Estimates for ideal, clean interfaces

{"compound": "I4/mmm Y2BiO2(001) on Pbam Bi2Al4O9(100)", "method": "ML-predicted r2SCAN+rVV10", "remark": "this method failed a lab check: work of separation", "ideal work of separation [J/m²]": 1.73}
{"compound": "hexagonal Ru (0001)/cubic GeTe (111) interface", "method": "ML-predicted r2SCAN+rVV10", "remark": "this method failed a lab check: work of separation", "ideal work of separation [J/m²]": 2.68}
{"compound": "cubic NdMg₂ (111)/hexagonal Sr (0001) interface", "method": "ML-predicted r2SCAN+rVV10", "ideal work of separation [J/m²]": 1.16}
{"compound": "hexagonal AlB₂ (0001)/rhombohedral YOF (011̄2) interface", "method": "ML-predicted r2SCAN+rVV10", "remark": "this method failed a lab check: work of separation", "ideal work of separation [J/m²]": 0.88}
{"compound": "Pm-3m AuZn(100) on P-6c2 BaTiSi3O9(0001)", "method": "ML-predicted r2SCAN+rVV10", "remark": "this method failed a lab check: work of separation", "ideal work of separation [J/m²]": 1.33}
{"compound": "cubic GdSb (100)/cubic Th (111) interface", "method": "ML-predicted r2SCAN+rVV10", "ideal work of separation [J/m²]": 2.29}
{"compound": "rhombohedral NiS (112̄0)/monoclinic GdTaO₄ (001) interface", "method": "ML-predicted r2SCAN+rVV10", "remark": "this method failed a lab check: work of separation", "ideal work of separation [J/m²]": 0.6}
{"compound": "Ru(0001) on TiO2(101) (anatase structure)", "method": "ML-predicted r2SCAN+rVV10", "remark": "this method failed a lab check: a work of adhesion's change between two substrates", "ideal work of separation [J/m²]": 1.35}
{"compound": "cubic Ag (110)/SiO₂ (100) [I4̄2d] interface", "method": "ML-predicted r2SCAN+rVV10", "remark": "this method failed a lab check: work of separation", "ideal work of separation [J/m²]": 1.57}
{"compound": "cubic Mo (110)/rhombohedral CdCN₂ (011̄2) interface", "method": "ML-predicted r2SCAN+rVV10", "remark": "this method failed a lab check: work of separation", "ideal work of separation [J/m²]": 1.97}
{"compound": "cubic NdB₆ (111)/rhombohedral Ti₅Al₂C₃ (0001) interface", "method": "ML-predicted r2SCAN+rVV10", "ideal work of separation [J/m²]": 3.68}
{"compound": "MoSi-ended Mo₃Si (001) with a Ce (001) overlayer", "method": "ML-predicted r2SCAN+rVV10", "remark": "this method has passed no lab check, and failed one on pairs that react", "ideal work of separation [J/m²]": 3.12}
{"compound": "AlN (112̄0) with a Cu (001) overlayer", "method": "ML-predicted r2SCAN+rVV10", "remark": "this method failed its lab check", "ideal work of separation [J/m²]": 1.86}
{"compound": "cubic PtSn₂ (111)/tetragonal Ti₅Si₄ (100) interface", "method": "ML-predicted r2SCAN+rVV10", "ideal work of separation [J/m²]": 2.1}
{"compound": "trigonal Ti₂O (0001)/trigonal NiTe₂ (0001) interface", "method": "ML-predicted r2SCAN+rVV10", "ideal work of separation [J/m²]": 2.72}
{"compound": "hexagonal MoSe₂ (0001)/tetragonal LaSF (001) interface", "method": "ML-predicted r2SCAN+rVV10", "ideal work of separation [J/m²]": 0.29}
{"compound": "trigonal Tm₂O₂S (0001)/hexagonal ZnO (0001)B interface", "method": "ML-predicted r2SCAN+rVV10", "ideal work of separation [J/m²]": 1.69}
{"compound": "cubic TiN (100)/tetragonal Zr₂Si (211) interface", "method": "ML-predicted r2SCAN+rVV10", "ideal work of separation [J/m²]": 2.36}
{"compound": "tetragonal CuAu (101)/tetragonal MnIr (110) interface", "method": "ML-predicted r2SCAN+rVV10", "ideal work of separation [J/m²]": 3.34}
{"compound": "hexagonal FeSn (0001)/tetragonal SnO (001) interface", "method": "ML-predicted r2SCAN+rVV10", "remark": "this method failed a lab check: work of separation", "ideal work of separation [J/m²]": 1.16}
{"compound": "tetragonal W₂B (211)/rhombohedral NiS (112̄0) interface", "method": "ML-predicted r2SCAN+rVV10", "ideal work of separation [J/m²]": 3.26}
{"compound": "Pm-3m CuAu3(110) on R-3m BaNiF6(11-20)", "method": "ML-predicted r2SCAN+rVV10", "remark": "this method failed a lab check: work of separation", "ideal work of separation [J/m²]": 1.17}
{"compound": "tetragonal ZnSb₂O₆ (100)/tetragonal LaSF (001) interface", "method": "ML-predicted r2SCAN+rVV10", "ideal work of separation [J/m²]": 0.88}
{"compound": "cubic CoAl (110)/orthorhombic RuB₂ (001) interface", "method": "ML-predicted r2SCAN+rVV10", "ideal work of separation [J/m²]": 3.38}
{"compound": "cubic GaSb (100)/tetragonal ThCl₄ (001) interface", "method": "ML-predicted r2SCAN+rVV10", "ideal work of separation [J/m²]": 0.43}
{"compound": "Im-3m Nb(100) on P4/mmm TiAl(110)", "method": "ML-predicted r2SCAN+rVV10", "ideal work of separation [J/m²]": 3.63}
{"compound": "cubic CoSi₂ (110)/rhombohedral GeSb₂Te₄ (0001) interface", "method": "ML-predicted r2SCAN+rVV10", "remark": "this method failed a lab check: work of separation", "ideal work of separation [J/m²]": 0.95}
{"compound": "orthorhombic NaMgF₃ (001)/cubic BaF₂ (110) interface", "method": "ML-predicted r2SCAN+rVV10", "ideal work of separation [J/m²]": 0.52}
{"compound": "hexagonal CdSe (112̄0)/rhombohedral MgAl₂Se₄ (0001) interface", "method": "ML-predicted r2SCAN+rVV10", "ideal work of separation [J/m²]": 0.21}
{"compound": "Cmme Pb2OClF(010) on I4/mcm SrS2(112)", "method": "ML-predicted r2SCAN+rVV10", "ideal work of separation [J/m²]": 0.61}
{"compound": "Pnma TiB(101) on Cmcm SrSn(001)", "method": "ML-predicted r2SCAN+rVV10", "ideal work of separation [J/m²]": 1.84}
{"compound": "tetragonal Cs₂HgO₂ (110)/orthorhombic ScAlN₂ (100) [wurtzite (11-20)] interface", "method": "ML-predicted r2SCAN+rVV10", "ideal work of separation [J/m²]": 1.45}